Machine-learning estimates, not calculations

P6₃/mmc AlTi₄N₃ (0001) on a Fddd TiGe₂ (010) substrate by ML-estimated r²SCAN+rVV10 -> work of separation 4.3 J m-2
Pca21 CoAsS(010) on P21/c Ca3WO6(001) by ML-estimated r²SCAN+rVV10 -> work of separation 1 J m-2
P-3m1 La₂O₂S (0001) on an I222 Ag₂BaSnS₄ (100) substrate by ML-estimated r²SCAN+rVV10 -> work of separation 0.5 J m-2
Pm-3m HoRh (111) on a R-3m Bi₂Te₂S (0001) substrate by ML-estimated r²SCAN+rVV10 (remark: this method failed a lab check: work of separation) -> work of separation 1.9 J m-2
I4/mmm Mn₂Au (110) on a P6/mmm BaAg₅ (10-10) substrate by ML-estimated r²SCAN+rVV10 -> work of separation 1.8 J m-2
Fm-3m NbC (100) on a Pm-3m TbMg (100) substrate by ML-estimated r²SCAN+rVV10 -> work of separation 2.4 J m-2
Pm-3m Sc3InN(100) on Pm-3m RuAl(100) by ML-estimated r²SCAN+rVV10 -> work of separation 4.3 J m-2
Pm-3m TiRu (110) on a P4/mmm BaNb₇O₉ (001) substrate by ML-estimated r²SCAN+rVV10 -> work of separation 2.2 J m-2
O-terminated delafossite-structured PdCoO₂ (0001) with a Be (0001) overlayer by ML-estimated r²SCAN+rVV10 (remark: this method has passed no lab check, and failed one on pairs that react) -> work of separation 3.7 J m-2
Pmmn CuTe (001) on a R-3m NaHoS₂ (10-14) substrate by ML-estimated r²SCAN+rVV10 (remark: this method failed a lab check: work of separation) -> work of separation 0.3 J m-2
P4/mbm Nb3B2(100) on F-43m ZnS(110) by ML-estimated r²SCAN+rVV10 (remark: this method failed a lab check: work of separation) -> work of separation 2.1 J m-2
Pm-3n Nb3Sn(110) on I41/a CaMoO4(001) by ML-estimated r²SCAN+rVV10 (remark: this method failed a lab check: work of separation) -> work of separation 2.3 J m-2
P6₃/mmc Pt₂B (10-10) on a P4₂/mnm Ti₂N (110) substrate by ML-estimated r²SCAN+rVV10 -> work of separation 5.4 J m-2
P-3m1 Co2AlSi2(11-20) on Pnma SrSnO3(001) by ML-estimated r²SCAN+rVV10 (remark: this method failed a lab check: work of separation) -> work of separation 1.9 J m-2
Fd-3m YIr₂ (100) on a Pnnm PtGe₂ (110) substrate by ML-estimated r²SCAN+rVV10 -> work of separation 3.1 J m-2
Fm-3m Pt(111) on Pnma Sr2Ge(001) by ML-estimated r²SCAN+rVV10 (remark: this method failed a lab check: work of separation) -> work of separation 2.9 J m-2
C49-structured HfSi₂ (111) with a Sc (0001) overlayer by ML-estimated r²SCAN+rVV10 (remark: this method has passed no lab check, and failed one on pairs that react) -> work of separation 3.6 J m-2
F-43m BP (110) on an Immm RbO (001) substrate by ML-estimated r²SCAN+rVV10 -> work of separation 0.4 J m-2
Pm-3n Mo₃Ge (110) on a Pm-3m LaPd₃ (110) substrate by ML-estimated r²SCAN+rVV10 -> work of separation 3.8 J m-2
P6₃/mmc Mo₂GaC (0001) on an I4/mcm Ir₃Si (101) substrate by ML-estimated r²SCAN+rVV10 -> work of separation 5.9 J m-2
Fm-3m Pd (100) on an I4/mmm TiGa₃ (001) substrate by ML-estimated r²SCAN+rVV10 -> work of separation 4.2 J m-2
Pm-3m YPt₃ (110) on a Fm-3m NaF (100) substrate by ML-estimated r²SCAN+rVV10 (remark: this method failed a lab check: work of separation) -> work of separation 0.7 J m-2
F-43m NiMnSb (111) on a P-6m2 InSe (0001) substrate by ML-estimated r²SCAN+rVV10 (remark: this method failed a lab check: work of separation) -> work of separation 1.4 J m-2
Im-3m Li(110) on P63/mmc Ti(10-11) by ML-estimated r²SCAN+rVV10 -> work of separation 1.9 J m-2